1. V3B12Rh4W6 (Cmcm, orthorhombic): ML-r2SCAN+D4 predicted band gap 0.00 eV